Estimated by a model fitted to DFT

When the Ga_Se-N_Se pair in 2H-WSe2 is calculated with ML-HSE06 (remark: shallow levels aren't counted), the 0/-1 level, VBM-referenced is 0.81 eV.
When Cl on the C site next to a Ga_C substitution in 3C-SiC is calculated with surrogate HSE06, the energy gain upon Cl_C(+3) + Ga_C(0) → Cl_C–Ga_C(+3) is 0.4 eV.
We ran ML-HSE06 on a Cu interstitial beside Cu replacing a Ca atom in CaF2 (space group Fm-3m) and found that its binding energy (positive if they attract) (Fermi level at the conduction band's bottom) is 0.33 eV.
We ran ML-HSE06 on the Zr_Zn-H_i pair in crystalline InGaZnO4, with Ga and Zn ordered in rows (remark: shallow levels aren't counted) and found that its E(+3/+1) − E_VBM is 2.91 eV.
When Ca on the Al sublattice immediately neighbouring interstitial F in zinc-blende AlAs is calculated with ML-HSE06 (remark: shallow levels aren't counted), the ε(+1/0) above the valence band maximum is 0.04 eV.
We ran ML-estimated HSE06 on a complex of gallium substituting for silicon and a N_i interstitial in α-quartz SiO2 (space group P3221) and found that its binding energy (positive if they attract) (between neutral defects) is 3.05 eV.
We ran surrogate HSE06 on the Hf_Ga-Mn_Ga complex in α-GaN (remark: shallow levels aren't counted) and found that its ε(+2/+1) above the valence band maximum is 0.41 eV.
We ran estimated r2SCAN on the Ba_Cu–V_Cu complex in Cu (fcc) and found that its migration barrier is 1.42 eV.
We ran surrogate r2SCAN on vacancy-mediated S_O (V_O partner), q = 0 in bixbyite Y2O3 and found that its rate-limiting migration barrier is 2.66 eV.
When the Ge-on-La substitution directly beside a single B atom replacing La in hexagonal La2O3 is calculated with estimated HSE06 (remark: shallow levels aren't counted), the transition level above valence band (+4/+3) is 0.17 eV.
We ran surrogate HSE06 on Ca on the Zr site paired with Hf on the Zr site in monoclinic ZrO2 and found that its binding energy of the 0 complex is 0.02 eV.
When F on the Ta site paired with a Ta vacancy in Ta (bcc) is calculated with surrogate r2SCAN, the activation energy for migration is 1.11 eV.
We ran surrogate HSE06 on Mg on Ga's site next to Sc on Ga's site in beta-Ga2O3 (space group C2/m) (remark: shallow levels aren't counted) and found that its E(0/-1) − E_VBM is 0.81 eV.
When the Ta interstitial in the 0 charge state in ZnS (zinc-blende) is calculated with estimated r2SCAN, the diffusion barrier is 1.09 eV.
When a single Sc atom replacing C paired with S at a site normally held by C at nearest-neighbour distance in diamond is calculated with ML-estimated HSE06, the fixed-charge binding energy (q = -1) is 1.18 eV.
We ran surrogate HSE06 on interstitial Mn as a nearest neighbour of Sn at a site normally held by Si in diamond cubic Si (space group Fd-3m) (remark: shallow levels aren't counted) and found that its thermodynamic charge transition level (+2/+1) from the valence band is 0.34 eV.
When a single Mo atom replacing In immediately neighbouring the S-on-O substitution in bixbyite In2O3 is calculated with ML-predicted HSE06, the binding energy evaluated at the host's own trapped hole's level is -4.19 eV.
We ran estimated HSE06 on the +3 state of P atom at an interstitial site in GeO2 (space group P3121) (α-quartz) and found that its migration barrier is 1.55 eV.
We ran ML-predicted HSE06 on the Si-on-Ge substitution in the first coordination shell of the P-on-Si substitution in zinc-blende SiGe (space group F-43m) (an ordered alloy) and found that its neutral-state association energy is 0.29 eV.
When the Si_Hf-Li_i complex in ferroelectric orthorhombic HfO2 is calculated with surrogate HSE06 (remark: shallow levels aren't counted), the +2/+1 ionization level above the VBM is 0.69 eV.
When Br hopping via vacancies in TiO2 (space group I41/amd) (anatase, on O's site, paired with a vacancy of O, charge +1) is calculated with ML-r2SCAN, the rate-limiting migration barrier is 2.57 eV.
We ran ML-HSE06 on As on In's site next to Sn on In's site in zinc-blende InP (remark: shallow levels aren't counted) and found that its location of ε(+3/+2) above the valence band edge is 0.31 eV.
When a complex of an Al_O substitution and oxygen at an aluminum site in θ-Al2O3 is calculated with ML-predicted HSE06, the binding energy in the neutral charge state is 7.7 eV.
We ran ML-estimated HSE06 on substitutional sodium on the copper sublattice paired with interstitial hydrogen in cuprite Cu2O and found that its binding energy for Na_Cu(0) + H_i(-1) → Na_Cu–H_i(-1) is 0.24 eV.
We ran estimated HSE06 on a nearest-neighbor pair of an O_N substitution and B in place of one Si atom in orthorhombic Si2N2O and found that its binding energy (attraction positive) for B_Si(-1) + O_N(+1) → B_Si–O_N(0) is 2.36 eV.
When the Zn interstitial immediately neighbouring Nb at a site normally held by Zn in wurtzite ZnO is calculated with ML-predicted HSE06, the binding energy (positive if they attract) (between neutral defects) is 0.14 eV.
When migration of interstitial fluorine in NiSi2 (space group Fm-3m) (fluorite-type) is calculated with surrogate r2SCAN, the long-range migration barrier is 0.73 eV.
We ran ML-r2SCAN on Cl on As moving with a neighbouring V_As, q = -1 in zinc-blende GaAs and found that its migration barrier is 2.94 eV.
When the C-on-Te substitution and one Mn atom in place of a host Cd atom side by side in sphalerite-type CdTe is calculated with surrogate HSE06, the energy gain upon C_Te(-2) + Mn_Cd(+1) → C_Te–Mn_Cd(-1) is 0.81 eV.
When the 1NN complex of a single Li interstitial with Mg occupying one Ge site in germanium is calculated with estimated HSE06, the defect-pair binding energy for Mg_Ge(-2) + Li_i(+1) → Mg_Ge–Li_i(-1) is 0.71 eV.
We ran ML-HSE06 on Cl substituting for O directly beside interstitial N in wurtzite BeO (remark: shallow levels aren't counted) and found that its charge transition level (+2/+1) below the conduction band minimum is 7.57 eV.
When Sc on Mg's site next to interstitial Mn in B1 MgO is calculated with ML-HSE06, the binding energy of the neutral pair is 1.09 eV.